Compound & Functional & Valence offset (film less substrate) [eV] \\
\hline
cubic SrO(100)/monoclinic HgCdO2(11-1) heterostructure & ML-r²SCAN+rVV10 with HSE06 band edges & 0.39 \\
F-43m AlAs(110) on R-3m CdCN2(01-12) & ML-r²SCAN+rVV10 with HSE06 band edges & 1.26 \\